Machine-learning estimates, not calculations

surrogate r2SCAN+rVV10 gives a tetragonal iron platinum (001)/cubic bismuth ruthenate (100) junction a work of separation of 2.18 J/m².
surrogate r2SCAN+rVV10 predicts that a hexagonal Zr₅Si₃(101̄0)/hexagonal praseodymium bromide (101̄1) junction (remark: this method failed a lab check: work of separation) has a work of separation of 1.46 J/m².
surrogate r2SCAN+rVV10 gives a cubic aluminum(111)/rhombohedral Ba₃W₂O₉(011̄2) junction (remark: this method failed a lab check: work of separation) a work of separation of 0.71 J/m².
surrogate r2SCAN+rVV10 predicts that calcium(111) in contact with Al-terminated lithium aluminate (101) (remark: this method failed a lab check: a work of adhesion's change between two substrates) has a work of separation of 2.21 J/m².
surrogate r2SCAN+rVV10 gives Ca(111) on KMgF3(110) (cubic perovskite structure) (remark: this method failed a lab check: a work of adhesion's change between two substrates) a work of separation of 0.63 J/m².
surrogate r2SCAN+rVV10 gives Pnma SrH2(100) on Fd-3m Si(110) a work of separation of 1.7 J/m².
surrogate r2SCAN+rVV10 gives a cubic MgCu₂(100)/cubic magnesium oxide (100) junction (remark: this method failed a lab check: work of separation) a work of separation of 0.8 J/m².
surrogate r2SCAN+rVV10 predicts that Mg(0001) on Sr-ended SrZrO3(010) (orthorhombic perovskite structure) (remark: this method failed a lab check: a work of adhesion's change between two substrates) has a work of separation of 0.74 J/m².
surrogate r2SCAN+rVV10 gives a cubic LiTl(100)/tetragonal TiGa₃(112) junction a work of separation of 1.41 J/m².
surrogate r2SCAN+rVV10 predicts that Cmcm BaPd(010) on Fd-3m LaNi2(110) has a work of separation of 1.07 J/m².
surrogate r2SCAN+rVV10 gives a tetragonal iridium oxide (100)/orthorhombic tantalum monoboride (001) junction a work of separation of 5 J/m².
surrogate r2SCAN+rVV10 predicts that a tetragonal niobium arsenide (103)/orthorhombic LaRh(010) junction has a work of separation of 1.76 J/m².
surrogate r2SCAN+rVV10 gives Pm-3m HfRu(100) on Fd-3m TiW(100) [bcc (100)] a work of separation of 7.01 J/m².
surrogate r2SCAN+rVV10 gives an orthorhombic Cu₂SnTe₃(010)/hexagonal niobium digermanide (0001) junction a work of separation of 1.29 J/m².
surrogate r2SCAN+rVV10 gives a cubic aluminum(111)/cubic calcium(100) junction a work of separation of 1.48 J/m².
surrogate r2SCAN+rVV10 predicts that a rhombohedral potassium lanthanum sulfide (0001)/cubic strontium sulfide (100) junction has a work of separation of 0.23 J/m².
surrogate r2SCAN+rVV10 gives a cubic MgPd(111)/trigonal CaMg₂Sb₂(0001) junction (remark: this method failed a lab check: work of separation) a work of separation of 2.12 J/m².
surrogate r2SCAN+rVV10 gives a hexagonal tungsten mononitride (0001)/tetragonal molybdenum dioxide (001) junction a work of separation of 3.65 J/m².
surrogate r2SCAN+rVV10 predicts that a hexagonal Ta₅N₆(0001)/cubic ZrRu(110) junction has a work of separation of 3.3 J/m².
surrogate r2SCAN+rVV10 gives a trigonal titanium diselenide (0001)/orthorhombic TlAgTe(100) junction (remark: this method failed a lab check: work of separation) a work of separation of 0.37 J/m².
surrogate r2SCAN+rVV10 gives a cubic TmAu(100)/titanium dioxide (101) [I4₁/amd] junction (remark: this method failed a lab check: work of separation) a work of separation of 2.54 J/m².
surrogate r2SCAN+rVV10 gives a cubic NdHg(110)/hexagonal manganese arsenide (101̄0) junction a work of separation of 1.76 J/m².
surrogate r2SCAN+rVV10 predicts that C2/m TaTe2(20-1) on Pm-3m KHgF3(110) (remark: this method failed a lab check: work of separation) has a work of separation of 0.4 J/m².
surrogate r2SCAN+rVV10 predicts that a cubic nickel monoaluminide (110)/cubic ScPt₃(110) junction has a work of separation of 4.47 J/m².